Machine-learning estimates, not calculations

Q: What does ML-r²SCAN give for tungsten interstitial migration in θ-Al₂O₃ [C2/m] (q = +6)?
A: The migration barrier is 2.7 eV.

Task: estimate the ML-estimated r²SCAN result for vacancy-assisted diffusion of substitutional manganese on silicon sites in 4H-SiC [P6₃mc] (q = +2).
Answer: migration barrier 5.21 eV

Q: What does estimated HSE give for vacancy-assisted diffusion of substitutional nitrogen on oxygen sites in polar orthorhombic HfO₂ [Pca2₁] (q = 0)?
A: The migration barrier is 2.15 eV.

Q: What does ML-estimated r²SCAN give for Ni migration by the interstitial mechanism in TiO2 [I41/amd] (anatase, charge 0)?
A: The migration barrier is 0.65 eV.